Values estimated by a neural network (not first-principles results):

Calculations on Zr<sub>7</sub>Ti<sub>20</sub>MnGe<sub>8</sub> (zirconium titanium manganese germanide) in I-4m2, #119 with ML-DFT-r2SCAN yield a formation energy E<sub>f</sub> calculated with spin–orbit coupling (SOC) of -0.48 eV per atom.
Calculations on RaTi<sub>6</sub>O<sub>13</sub> (radium titanium oxide) in P-1, #2 with ML-DFT-r2SCAN yield a longitudinal sound velocity of 6.51 km/s.